Estimates from a network trained on simulations for materials that may not exist

ML-r²SCAN run on Pt2Ge(112) surface in I4/mmm, tetragonal finished: electron work function = 5.1 eV
ML-r²SCAN run on Ir2In2B in Immm, orthorhombic finished: estimated bandgap energy = 0.0 eV